Approximate values from a learned model for real and hypothetical materials (not first-principles results)

crystal, space group, functional, result
NaPb2ScO6, #146, ML-r2SCAN, hole effective mass m_h* 5.7 m_0
BiRuBr6, #5, ML-r2SCAN+rVV10, hole effective mass m_h* 4.5 m_0
Y2NbV3N2O10, Pbcm, ML-r2SCAN, hole effective mass m_h* 3.08 m_0
Ba2Sr2P2O, #139, ML-r2SCAN+rVV10, hole effective mass m_h* 0.45 m_0
Sr2InSbO6, Fm-3m, ML-r2SCAN, hole effective mass m_h* 1.78 m_0
CaAl3Zn2B3O12, P21, "ML-r2SCAN+rVV10, averaged at 300 K", direction-averaged hole mass 8.4 m_0
MgZnCo2F10, #14, ML-r2SCAN+U, hole effective mass m_h* 15.1 m_0
C7H6O4, #2, ML-r2SCAN+rVV10, hole effective mass m_h* 6.0 m_0
C5H9NO2, #19, ML-r2SCAN+rVV10, hole effective mass m_h* 8.8 m_0
Rb4HCl3, #221, ML-r2SCAN, hole effective mass m_h* 4.2 m_0
Ag2CdCl4, #2, ML-r2SCAN+rVV10, hole effective mass m_h* 2.80 m_0
Ce2O2IF, P4mm, ML-r2SCAN+U, hole effective mass m_h* 21.2 m_0
Y8Mn7ZnO20, #1, ML-r2SCAN, hole effective mass m_h* 9.8 m_0
LiInBr4, #112, ML-r2SCAN+rVV10, hole effective mass m_h* 3.06 m_0
In7As5Te3, #4, ML-r2SCAN+rVV10, hole effective mass m_h* 0.53 m_0
K2ZrPdS4, #70, ML-r2SCAN+rVV10, hole effective mass m_h* 2.22 m_0
LiCuZn4Al2O8, Pm, ML-r2SCAN, hole effective mass m_h* 5.4 m_0
C14H38Nb4ZnO10, P-1, ML-r2SCAN+rVV10, hole effective mass m_h* 16.2 m_0
Cs2NiZn3F12, Pnnm, ML-r2SCAN+U, hole effective mass m_h* 2.83 m_0
Nb3GeAs3O17, #6, ML-r2SCAN, hole effective mass m_h* 5.8 m_0
Rb2US4, #73, ML-r2SCAN+U, hole effective mass m_h* 1.61 m_0
Mg3HfO5, #51, ML-r2SCAN, hole effective mass m_h* 1.86 m_0
ZrSnSe2S2, #31, ML-r2SCAN+rVV10, hole effective mass m_h* 0.71 m_0
Cs2Ni(CN)4, C2/m, ML-r2SCAN, hole effective mass m_h* 9.7 m_0
CdAlBO4, #82, ML-r2SCAN, hole effective mass m_h* 4.1 m_0
Li2SrTa2O7, #62, ML-r2SCAN, hole effective mass m_h* 3.6 m_0
TlBi3O4Cl2, P21/c, ML-r2SCAN+rVV10, hole effective mass m_h* 2.07 m_0
C13H17NO3S3, P-1, ML-r2SCAN+rVV10, hole effective mass m_h* 8.9 m_0
SnGeBr8, #216, ML-r2SCAN+rVV10, hole effective mass m_h* 3.9 m_0
(NH4)3In2(AsO4)3, #15, ML-r2SCAN, hole effective mass m_h* 12.0 m_0
Ba2Mn2O4(SeO3)3, #14, ML-r2SCAN, hole effective mass m_h* 13.7 m_0
Fr14Rb2I8BrF7, P1, ML-r2SCAN+rVV10, hole effective mass m_h* 6.5 m_0